Estimates for ideal, clean interfaces

Within ML-predicted r²SCAN+rVV10, Ama2 Sr2SnS4(100) on Fm-3m hafnium oxide (110) is found to have a separation work of 0.86 J/m2.

Fd-3m Ti2C(100) on P4/nmm LaOCl(001) was studied in ML-predicted r²SCAN+rVV10 (remark: this method failed a lab check: work of separation), where its separation work equals 0.68 J/m2.

Pm-3m TbHg(100) on P-6m2 niobium nitride (10-11) was studied in ML-predicted r²SCAN+rVV10, where its separation work equals 3.39 J/m2.

Within ML-predicted r²SCAN+rVV10, Fm-3m nickel disilicide (110) on Fm-3m indium monotelluride (110) is found to have a separation work of 0.94 J/m2.

Within ML-predicted r²SCAN+rVV10, F-43m cadmium telluride (100) on P4_2/mnm titanium dioxide (100) is found to have a separation work of 0.38 J/m2.

R-3c aluminum fluoride (10-14) on C2/c SrGa4O7(001) was studied in ML-predicted r²SCAN+rVV10, where its separation work equals 1.62 J/m2.

Within ML-predicted r²SCAN+rVV10, Pm-3m Ba3SnO(110) on F-43m boron phosphide (110) (remark: this method failed a lab check: work of separation) is found to have a separation work of 1.08 J/m2.

Within ML-predicted r²SCAN+rVV10, Re(0001) on TiB(101) (FeB structure) (remark: this method has passed no lab check, and failed one on pairs that react) is found to have an ideal work of separation (W_sep) of 4.54 J/m2.